Q: What does ML-r²SCAN+rVV10 give for glassy AlZrBOxNy (Al:Zr:B = 61:28:11, O:N = 84:16) (remark: a learned potential made the glass)?
A: The energy of formation from the elements is -2.9 eV per atom.

Q: What does ML-r²SCAN+U give for ScMn2MoPHO7 (P2/c)?
A: The conduction-band effective mass is 6 mₑ.

Q: What does ML-r2SCAN meta-GGA give for a Zn3Te2O7(100) slab (Cmc21)?
A: The valence band maximum below the vacuum level is 6.2 eV.

Task: estimate the ML-HSE06 hybrid DFT result for a silver metaphosphate(201) slab (P4/mbm) (from the bulk band edges).
Answer: valence band maximum below the vacuum level 7.7 eV

Q: What does ML-r2SCAN meta-GGA give for glassy SrSiOxNy (Sr:Si = 53:47, O:N = 76:24) (remark: a learned potential made the glass)?
A: The form. energy is -2.7 eV per atom.

Q: What does ML-HSE06 hybrid DFT give for the (103) surface of SrFeSbO5 (P-1) (from the bulk band edges)?
A: The valence band maximum below the vacuum level is 7.6 eV.

Task: estimate the ML-r2SCAN meta-GGA result for V2Ga12Ag intermetallic (Pm).
Answer: plasma frequency ω_p 2.9 eV

Task: estimate the ML-r²SCAN+rVV10 with HSE06 band edges result for interstitial cadmium in iron cadmium sulfide FeCdS2 (Pna21) (remark: further charges may be stable).
Answer: (+/0) defect level above the top of the valence band 1.6 eV

Q: What does ML-r²SCAN+rVV10 give for glassy Ga0.63Si0.37O1.685 (remark: a learned potential made the glass)?
A: The Young's modulus of elasticity is 81 GPa.

Task: estimate the ML-DD-RSH-CAM result for magnesium replacing aluminum in aluminum antimonide (P63mc) (remark: further charges may be stable).
Answer: (0/-) defect level above the top of the valence band 0.0 eV

Q: What does ML-HSE06 + SOC give for the In0.3125Al0.6875As–Al0.5625Ga0.4375As0.375Sb0.625 heterointerface on a (001) InP substrate (remark: this method failed a lab check)?
A: The VBM of In0.3125Al0.6875As relative to Al0.5625Ga0.4375As0.375Sb0.625 is -0.6 eV.

Task: estimate the ML-PBE0 result for GdY16ScGa6O36 (Cm).
Answer: formation energy per atom -3.3 eV per atom

Q: What does ML-r2SCAN meta-GGA give for a strontium molybdate(011) slab (Cmcm)?
A: The valence band maximum below the vacuum level is 7.4 eV.

Q: What does ML-r2SCAN meta-GGA give for RbZnGa4As5 (I-4)?
A: The estimated band-gap energy is 0.6 eV.

Q: What does ML-G0W0 with spin-orbit coupling give for the cesium strontium oxide Cs2Sr2O3 (I213)?
A: The estimated band-gap energy is 4.0 eV.

Task: estimate the ML-r²SCAN+rVV10 result for glassy Al0.8Hf0.11Sr0.09O1.51 (remark: a learned potential made the glass).
Answer: Young's modulus of elasticity 137 GPa

Q: What does ML-r2SCAN meta-GGA give for Ba2ZrGeO6 (Fm-3m)?
A: The hole effective mass is 2.0 mₑ.

Q: What does ML-r2SCAN meta-GGA give for Ba2CaCuO6 (I4/mmm)?
A: The plasma frequency ω_p is 1.6 eV.

Q: What does ML-GW (G0W0 from r²SCAN) give for ordered Zr0.5Ti0.5P2S6 (Fdd2)?
A: The estimated band-gap energy is 2.8 eV.

Q: What does ML-r2SCAN meta-GGA give for Zr2Ag/Ge(110)?
A: The interface energy is -1.2 J m-2.

Task: estimate the ML-r2SCAN meta-GGA result for a (110)-oriented surface of bismuth rhodium hydride Bi2RhH6 (Fm-3m).
Answer: electron work function 4.1 eV

Q: What does ML-r²SCAN+rVV10 give for Sr4ZnSiTe2Se (P4/nmm)?
A: The shear modulus μ is 26 GPa.

Q: What does ML-r²SCAN+rVV10 give for TiNiTe2W2Se6 (P3m1)?
A: The plasma frequency ω_p is 0.8 eV.

Q: What does ML-r2SCAN meta-GGA give for SrNi8Au4 intermetallic (I4/mmm)?
A: The shear modulus μ is 49 GPa.

Task: estimate the ML-r2SCAN meta-GGA result for the crystalline IrTa–a-HfO2 interface (remark: a learned potential made the glass).
Answer: work of separation with slabs frozen at the interface geometry 3.8 J m-2

Q: What does ML-r2SCAN meta-GGA give for an amorphous SiO2–HfO2 dielectric stack incorporating a layer of Pm–Ta–O with cation fractions of 75% Pm and 25% Ta (remark: a learned potential made the glass; this method failed a lab check; the HfO2 is largely crystalline)?
A: The Vth change is -0.40 V.

Q: What does ML-r²SCAN+rVV10 give for glassy Si0.7Nb0.3O2.15 (remark: a learned potential made the glass)?
A: The Young's modulus of elasticity is 59 GPa.

Q: What does ML-r2SCAN meta-GGA give for Eu on 6H-SiC(0001)?
A: The interface energy is 1.0 J m-2.

Task: estimate the ML-r2SCAN meta-GGA result for K3B7O12 (P-1).
Answer: direction-averaged phonon thermal conductivity of the isotopically pure crystal at room temperature from the Boltzmann transport equation with r2SCAN 1.4 W m⁻¹ K⁻¹

Task: estimate the ML-HSE06 hybrid DFT result for the barium copper tin fluoride Ba2CuSn2F14 (C2/c).
Answer: estimated band-gap energy 5.1 eV

Q: What does ML-r2SCAN meta-GGA give for the Ca3Ru–a-ZrO2 interface (remark: a learned potential made the glass)?
A: The work of separation with slabs frozen at the interface geometry is 3.1 J m-2.

Task: estimate the ML-r²SCAN+rVV10 with HSE06 band edges result for a hexagonal NbAu2(11-20)/cubic Na3OCl(110) Schottky contact (remark: this method failed a lab check).
Answer: Φ_Bn 1.2 eV